Surrogate-model predictions

compound  functional  remark  work of separation [J/m²]
film of Pm3̄m ZrRu(111) on I4₁/a SrWO₄(112)  ML-predicted r²SCAN+rVV10  this method failed a lab check: work of separation  1.58
film of P6₃/mmc Nb₂AlC(0001) on C2/c CaAl₄O₇(100)  ML-predicted r²SCAN+rVV10  this method failed a lab check: work of separation  2.26
Pd(111) on Ti-terminated Ti₅Si₃(0001)  ML-predicted r²SCAN+rVV10  this method has passed no lab check, and failed one on pairs that react  4.66
I41/amd WB(112) on R-3m RbLaS2(10-14)  ML-predicted r²SCAN+rVV10  this method failed a lab check: work of separation  1.23
film of Fm3̄m TiC(100) on Pna2₁ ZnSiN₂(100)  ML-predicted r²SCAN+rVV10  this method failed a lab check: work of separation  1.64
film of R3̄m RbHoO₂(101̄4) on P2₁/c Ba₂TiO₄(101̄)  ML-predicted r²SCAN+rVV10  -  0.92
Fd-3m LaRh2(100) on P-4m2 AlInP2(112) [zincblende (110)]  ML-predicted r²SCAN+rVV10  this method failed a lab check: work of separation  2.47
film of Fm3̄m VH₂(111) on P6₃/mmc TaS₂(0001)  ML-predicted r²SCAN+rVV10  -  1.09
film of P6₃/mmc Cr₂AlC(101̄0) on Fm3̄m ThSe(100)  ML-predicted r²SCAN+rVV10  -  1.49
film of Fm3̄m ZrN(100) on P4/nmm BiOF(001)  ML-predicted r²SCAN+rVV10  this method failed a lab check: work of separation  1.21
film of F4̄3m ScNiSb(110) on P6̄2m SrAs(101̄0)  ML-predicted r²SCAN+rVV10  -  1.68
film of Fm3̄m Mg₂Sn(110) on C2/m BiSe₂(100)  ML-predicted r²SCAN+rVV10  -  1.07
film of Pm3̄m CsAu(100) on P6̄2m NaO(101̄0)  ML-predicted r²SCAN+rVV10  -  0.79
Sc(0001) on NbO(110)  ML-predicted r²SCAN+rVV10  this method has passed no lab check, and failed one on pairs that react  3.84
film of Pm3̄n W(110) on Fm3̄m Tl₂PtCl₆(110)  ML-predicted r²SCAN+rVV10  this method failed a lab check: work of separation  1.97
Pbam Ru5Si3(100) on P-3m1 Sc2C(0001)  ML-predicted r²SCAN+rVV10  -  3.92
film of C2/m Nb₂Se(100) on Pm3̄m TlCl(110)  ML-predicted r²SCAN+rVV10  this method failed a lab check: work of separation  0.76
film of Fm3̄m Pt(111) on Pm3̄m ZrRu(110)  ML-predicted r²SCAN+rVV10  -  4.76
film of I4₁md NbAs(101) on P6₃/mmc Tm(0001)  ML-predicted r²SCAN+rVV10  -  3.78
film of Fm3̄m Ag(111) on Fm3̄m TiN(100)  ML-predicted r²SCAN+rVV10  -  1.28
Pm-3n W(100) on Fd-3m Bi2Ir2O7(100)  ML-predicted r²SCAN+rVV10  -  4.72
P4/mbm V3B2(100) on Fm-3m SnF3(110)  ML-predicted r²SCAN+rVV10  this method failed a lab check: work of separation  2.67
film of I4/mmm Ba₃In₂O₆(001) on I4̄ ZnAl₂Te₄(100)  ML-predicted r²SCAN+rVV10  -  0.27
film of Pnnm NiSb₂(010) on I4/mcm V₅Si₃(110)  ML-predicted r²SCAN+rVV10  -  2.66
film of P4₂/mnm MoO₂(100) on Pbcn CaNb₂O₆(010)  ML-predicted r²SCAN+rVV10  this method failed a lab check: work of separation  0.91
film of Pm3̄m TmIn₃(100) on Cmcm YGe₃(010)  ML-predicted r²SCAN+rVV10  -  2.15
film of P3̄m1 TiTe₂(0001) on Fm3̄m Ca(100)  ML-predicted r²SCAN+rVV10  -  1.64
film of P6₃/mmc Ti(0001) on I4/mmm Ca₄Sb₂O(001)  ML-predicted r²SCAN+rVV10  this method failed a lab check: work of separation  1.52
film of Fm3̄m NdTe(100) on I23 Bi₁₂GeO₂₀(100)  ML-predicted r²SCAN+rVV10  this method failed a lab check: work of separation  1.52
film of Pm3̄m HoRh(111) on Pnma SrHfO₃(010)  ML-predicted r²SCAN+rVV10  this method failed a lab check: work of separation  2.04
film of Pm3̄m Cu₃Au(111) on P3̄1c Ti₃O(0001)  ML-predicted r²SCAN+rVV10  -  4.06
Sc(0001) on MgTiO₃(0001)  ML-predicted r²SCAN+rVV10  this method failed a lab check: a work of adhesion's change between two substrates  2.63